Surrogate-model predictions

## P42/mnm MoO2(001) on P6/mmm YCu5(10-10)
ML-predicted r2SCAN+rVV10 results
W_sep: 2.79 J m⁻²

## Sc2Se3 (001)/Rb2Se (110) interface
ML-predicted r2SCAN+rVV10 results
W_sep: 0.68 J m⁻²

## ZnPdF6 (01-12)/Ba2ZnN2 (110) interface
ML-predicted r2SCAN+rVV10 results
W_sep: 2.37 J m⁻²

## Hf3Ge2 (100)/ThN (100) interface
ML-predicted r2SCAN+rVV10 results
W_sep: 2.91 J m⁻²

## Fd-3m LaRh2(110) on Pm-3m TiIr3(110)
ML-predicted r2SCAN+rVV10 results
W_sep: 4.88 J m⁻²

## P6/mmm NbAu2(10-10) on P21/m NbSe3(001)
ML-predicted r2SCAN+rVV10 results
W_sep: 2.58 J m⁻²

## Nb3Ge (110)/PbS (111) interface
ML-predicted r2SCAN+rVV10 results
remark: this method failed a lab check: work of separation
W_sep: 2.71 J m⁻²

## Ag (100)/Ti5Si3 (10-10) interface
ML-predicted r2SCAN+rVV10 results
W_sep: 2.86 J m⁻²

## P63/mmc Nb2AlC(0001) on Fm-3m Pt(110)
ML-predicted r2SCAN+rVV10 results
W_sep: 6.02 J m⁻²

## Pm-3m MgAu(100) on Pm-3m SrMg(100)
ML-predicted r2SCAN+rVV10 results
W_sep: 2.46 J m⁻²

## Nb3Pt (111)/Sb2Te2Se (0001) interface
ML-predicted r2SCAN+rVV10 results
remark: this method failed a lab check: work of separation
W_sep: 2.77 J m⁻²

## HfGeO4 (001)/RbCl (100) interface
ML-predicted r2SCAN+rVV10 results
W_sep: 0.37 J m⁻²

## In (110)/AuZn (110) interface
ML-predicted r2SCAN+rVV10 results
W_sep: 1.55 J m⁻²

## Fd-3m LaPt2(110) on F-43m ZnSe(110)
ML-predicted r2SCAN+rVV10 results
remark: this method failed a lab check: work of separation
W_sep: 1.47 J m⁻²

## PbClF (001)/ZnF2 (110) interface
ML-predicted r2SCAN+rVV10 results
W_sep: 0.37 J m⁻²

## FeCo (110)/YGe (010) interface
ML-predicted r2SCAN+rVV10 results
W_sep: 3.14 J m⁻²